Wherever a method is named below, the value is a machine-learned estimate of what it would give, not a calculation or measurement. Some random noise has been added.

When a film of Ta (110) on LiYF4 (101) with O at 2.2 atoms per nm² at the interface (remark: this method failed a lab check: a work of adhesion's change between two substrates) is treated with estimated r2SCAN+rVV10, the work of adhesion (energy per area to part the interface into relaxed surfaces, leaving the impurity where the energy is lower) is 0.61 J m-2.
Modelling a substitutional cobalt impurity at the nitrogen site complexed with a substitutional carbon impurity at the oxygen site in sinoite (disilicon dinitride oxide) with estimated DFT-HSE06, one finds that the E_b for neutral pair from neutral constituents (positive if bound) is about 2.1 eV.
The estimated r2SCAN+rVV10 functional places the work of separation for Bi (0001) bonded to NiSi2 (110) with an amount of Cl equivalent to 2.14 ML in between (remark: this method has passed no lab check, and failed one on pairs that react) at 0.8 J m-2.
Method: estimated DFT-r2SCAN; property: segregation energy (minimum dopant energy over interface sites minus its energy within the semiconductor); structure: Mg on the Ge sublattice at the interface of TaSi2 (CrSi2 type) on Ge (110) (remark: an idealized interface); value: -1.5 eV.
The estimated DFT-r2SCAN data give the interface segregation energy (referenced to the dopant inside the semiconductor, negative if the best interface site attracts it) for one Ga atom in place of a host Ge atom in the interfacial region of LaS (relaxed from COD 1539531)/Ge (001) (remark: an idealized interface) as 0.4 eV.
Checked the estimated r2SCAN+rVV10 relaxed film-substrate work of separation for the Au (111)/O-terminated PtCoO2 (0001) boundary decorated with F at a coverage of 0.14 ML (remark: this method has passed no lab check, and failed one on pairs that react) and got about 0.9 J m-2.
The estimated DFT-r2SCAN segregation energy (negative when the best interface site is more stable than a site inside the semiconductor) for the LaZn5/Ge (001) heterointerface hosting a single O interstitial (remark: an idealized interface) is -1.5 eV.
Estimated r2SCAN+rVV10 relaxed separation work (lower of the values for leaving the impurity on the film or on the substrate) for TiN (001) in contact with tungsten carbide-type TaN (10-10) across an interface containing Cl at 0.50 monolayer coverage (remark: this method has passed no lab check, and failed one on pairs that react): 2.2 J m-2.
The complex binding energy (neutral pair from neutral constituents, isolated defects minus complex) obtained with estimated DFT-HSE06 for As(Y)–Si(O) in cubic Y2O3 (Ia-3) is 5.1 eV.
According to estimated DFT-HSE06, the E$_{bind}$ for neutral pair from neutral constituents (positive = bound) for a vacancy of O next to Sb on O's site in InGaZnO4 (P2/m, an ordered alloy) equals 2.0 eV.
For a pair made of a vanadium-for-Si substitution and F at an interstitial site in zinc-blende SiGe (an ordered alloy), the binding energy (positive if they attract) (between neutral defects) expected from estimated DFT-HSE06 is 1.9 eV.
In estimated DFT-HSE06, the binding energy (positive if they attract) (between neutral defects) associated with a pair made of the S interstitial and Fe replacing Si (Sᵢ–Fe_Si) in zincblende SiGe (chemically ordered alloy) is about 1.0 eV.
Entry for a pair made of a substitutional sulfur impurity and a substitutional silver impurity in cubic diamond (C): estimated DFT-HSE06 binding energy (positive if they attract) (between neutral defects) = about 2.7 eV.
